junction between β-Sc0.25Ga1.75O3 and β-Al0.5In0.5GaO3, strained to β-Ga2O3 (010); an ML model of a dielectric-dependent hybrid + SOC (remark: this method failed a lab check); conduction band discontinuity ΔEc (positive if higher in β-Al0.5In0.5GaO3): -0.40 eV
SnCdAg2O4(001) slab [C2/m, monoclinic]; ML-DFT (r2SCAN); ionization potential (IP): 4.82 eV
Rh8NiLa3 [R-3m, rhombohedral]; ML-DFT (r2SCAN); formation energy: -0.53 eV per atom
crystalline Ni3W on amorphous Al2O3 with 2 O/nm² between them; ML-DFT (r2SCAN) (remark: a learned potential made the glass); unrelaxed work of separation: 2.17 J/m²
junction between β-Al0.75Ga1.25O3 and β-Al1.25In0.5Ga0.25O3, strained to β-Al0.75Ga1.25O3 (001); an ML model of a dielectric-dependent hybrid + SOC (remark: this method failed a lab check); conduction band discontinuity ΔEc (positive if higher in β-Al1.25In0.5Ga0.25O3): -0.28 eV
Pb2Bi2S6 [P21/c]; ML-r²SCAN+rVV10; formation energy: -0.44 eV per atom
IrSc6O12 [R-3, rhombohedral]; ML-DFT (r2SCAN); CBM effective mass: 13.4 m_0
LaCuSnSe3 [Cmcm]; ML-r²SCAN+rVV10; CBM effective mass: 0.61 m_0
Ta2S3 [P-62m, hexagonal]; ML-DFT (r2SCAN); formation energy: -1.23 eV per atom
melt-quenched amorphous Al0.54Ga0.46O1.5; ML-DFT (r2SCAN) (remark: a learned potential made the glass); static relative permittivity: 9.9
PbCsPS4(001) slab [Pnma, orthorhombic]; ML-r²SCAN+rVV10; surface energy γ: 0.24 J/m²
CaMgO4 [C2, monoclinic]; ML-DFT (r2SCAN); hole effective mass: 2.93 m_0
ZnBeGd4Ca2O10 [Cm, monoclinic]; ML-DFT (r2SCAN); formation energy: -3.24 eV per atom
melt-quenched amorphous Ca0.8Zn0.2O; ML-r²SCAN+rVV10 (remark: a learned potential made the glass); elastic modulus: 71 GPa
InW(PO4)3 [R-3]; ML-hybrid DFT (HSE06); estimated VBM–CBM gap: 3.89 eV
junction between β-Al0.75Ga1.25O3 and β-Al1.25Ga0.75O3, strained to β-Ga2O3 (001); an ML model of a dielectric-dependent hybrid + SOC (remark: this method failed a lab check); valence band discontinuity ΔEv (positive if higher in β-Al0.75Ga1.25O3): 0.14 eV
ScTi3Ru4 [Pmmm], (011) surface; ML-RPBE; H adsorption energy (RPBE): -0.76 eV
Al8Cu6Mg(10-14) slab [R-3, rhombohedral]; ML-DFT (r2SCAN); surface energy γ: 1.39 J/m²
Sr6Ge [P42/mmc, tetragonal]; ML-DFT (r2SCAN); bulk elastic modulus: 15.6 GPa
Ni(111) on TeO2(101) (paratellurite structure); ML-r²SCAN+rVV10 with HSE06 band edges; n-type SBH: 1.76 eV
ZrAl2O5 [Cmcm, orthorhombic]; ML-DFT (r2SCAN); clamped-ion permittivity ε∞ computed with the r2SCAN functional: 3.48
bilayer AgMg2S2O6F6; ML-r²SCAN+rVV10 (remark: this method failed a lab check); separation energy per unit area: 0.267 J/m²
crystalline Ta3HfN4 on an a-Al2O3 substrate; ML-DFT (r2SCAN) (remark: a learned potential made the glass; this method failed a lab check); effective work function: 4.72 eV
P35WN18(210) slab [P1, triclinic]; ML-DFT (r2SCAN); surface energy γ: 0.56 J/m²